# ML estimates (not calculations)

When CuGe₂O₄ (Fd-3m, No. 227) is calculated with ML-DFT (r2SCAN), the formation energy is -1.23 eV per atom.